Crystal & Method & Unrelaxed interfacial cleavage energy [J/m2] \\
\hline
single-layer SnS/Pd(110) & ML-r²SCAN+rVV10 & 3.0 \\